Properties predicted by machine learning for known or invented materials:

When AuPb2 on SiGe(110) is calculated with ML-DFT (r2SCAN), the interfacial energy σ is 0.73 J m⁻².

We ran ML-r2SCAN+rVV10 on C1 O4 Ti1 in C2 and found that its E$_{form}$ is -2.31 eV per atom.

We ran ML-DFT (r2SCAN) on a neutral Ni vacancy in Nd2Cu4Ni4AgPd in Cm (Ni-rich) and found that its ΔE$_{f}$ is 0.77 eV.

When LiY3SnSeS6 in Cc is calculated with ML-DFT (r2SCAN), the isotopically pure average lattice thermal conductivity at 300 K (r2SCAN, BTE) is 1.53 W m-1 K-1.

We ran ML-DFT (r2SCAN) on Be1 Mg1 Se2 in Cm and found that its ε$_{s}$ is 7.5.

We ran ML-DFT (r2SCAN) on Nb2Ru3Ge2 in R3m and found that its E$_{form}$ is -0.48 eV per atom.

We ran ML-DFT (r2SCAN) on a film of Zr$_{3}$Sr on amorphous HfO$_{2}$ (remark: a learned potential made the glass) and found that its work of separation W$_{sep}$ without relaxation is 2.79 J m⁻².

When the Ag1 Ca1 O8 S2 ($\bar{1}$11) surface in P$\bar{1}$ is calculated with ML-DFT (r2SCAN), the E$_{vac}$ − E$_{VBM}$ is 7.69 eV.

When Ba1 Sr1 Zn1 in Pbam is calculated with ML-DFT (r2SCAN), the Drude plasma energy ħΩ_p is 2.24 eV.

We ran ML-hybrid DFT (HSE06) on the (11$\bar{2}$0) surface of cadmium selenide (CdSe) in R3m (from the bulk band edges) and found that its E$_{vac}$ − E$_{VBM}$ is 6.29 eV.

When Al2 Ca7 Hf3 Ni1 O18 in P2$_{1}$/c is calculated with ML-DFT (r2SCAN), the rigidity modulus is 100 GPa.

When In2 Mg1 Pt8 in Immm is calculated with ML-DFT (r2SCAN), the predicted band gap is 0.00 eV.

We ran ML-r2SCAN+rVV10 with HSE06 band edges on Pnma YAlO3(100) on F-43m GaAs(110) and found that its valence band offset of YAlO$_{3}$ with respect to GaAs is -3.87 eV.

When the C19 Ta20 (001) surface in C2/m is calculated with ML-DFT (PBEsol), the electron work function is 3.60 eV.

We ran ML-DFT (r2SCAN) on N1 W4 Zr5 in P6$_{3}$/mmc and found that its predicted band gap is 0.00 eV.

We ran ML-HSE06 + SOC on the junction between Al$_{0.375}$Ga$_{0.625}$As$_{0.8125}$P$_{0.1875}$ and Hg$_{0.5625}$Zn$_{0.4375}$S$_{0.9375}$Te$_{0.0625}$ grown on GaAs(001) (remark: this method failed a lab check) and found that its valence band offset of Al$_{0.375}$Ga$_{0.625}$As$_{0.8125}$P$_{0.1875}$ with respect to Hg$_{0.5625}$Zn$_{0.4375}$S$_{0.9375}$Te$_{0.0625}$ is 0.50 eV.